Formula  Space group  System  Theory  Remark  Result
Mn6Cd3SiSn2O18  No. 146  -  ML-r2SCAN+U  -  estimated band gap 1.03 eV
C5H9EuN2O8  No. 20  Eu vacancy, at the defect's most favorable μ limit  ML-r2SCAN with HSE06 band edges  further charges may be stable  formation energy with Fermi level in mid gap 3.45 eV
IrF4  Fdd2  -  ML-r²SCAN  -  estimated band gap 0.34 eV
amorphous Ta2O5/Li2O-doped SiO2 (13 mol% Ta2O5 and 10.5 mol% Li2O)  -  -  ML-r2SCAN+rVV10  a learned potential made the glass  density 3.58 g/cm³
Nb2NiSe6  No. 164  -  ML-r2SCAN+rVV10  -  estimated band gap 0.00 eV
BaRh2Sb2  No. 129  -  ML-r²SCAN  -  formation energy -0.78 eV/atom
tricalcium uranate  No. 14  -  ML-r²SCAN  -  hole mass 3.23 m_e
Ta2W(100) surface  No. 227  -  ML-r²SCAN  -  work function 4.02 eV
ZnAl2Te4(100) on top of P(010)  -  -  ML-r2SCAN+rVV10  this method failed a lab check  work of separation 0.14 J/m²
Sr2HfVS6  No. 31  -  ML-r²SCAN  -  estimated band gap 0.16 eV
CaBeCdBi2As6  No. 14  Li dopant on a Be site  ML-r2SCAN+rVV10 with HSE06 band edges  further charges may be stable  transition level above valence band (0/-1) 0.01 eV
monolayer MoS2 on IrTe2  -  -  ML-r2SCAN+rVV10 with HSE06 band edges  this method failed a lab check  electron barrier 0.79 eV
Ir(111)–Y2O3(110) (bixbyite type) interface  -  -  ML-r2SCAN+rVV10 with HSE06 band edges  -  electron barrier 2.86 eV
SrErSc4Mn9Fe9  No. 164  -  ML-r²SCAN  4f levels left out  estimated band gap 0.00 eV
Rb2MgSnTe4(110) surface  No. 121  -  ML-r2SCAN+rVV10  -  ionization energy 3.45 eV
amorphous Si69Na25B6 oxide  -  -  ML-r2SCAN+rVV10  a learned potential made the glass  Young's modulus 51.7 GPa